Estimated by a model fitted to DFT

Crystal	Space group	System	Theory	Remark	Result
wurtzite GaN	-	nearest-neighbor pair of Li in place of one Ga atom and an Ag atom occupying a Ga site	ML-HSE06	shallow levels aren't counted	transition level above valence band (0/-1) 1.01 eV
monoclinic HfO2	P21/c	In on the Hf site paired with an O_i interstitial	ML-HSE06	shallow levels aren't counted	ε(+2/+1) − E_V 0.34 eV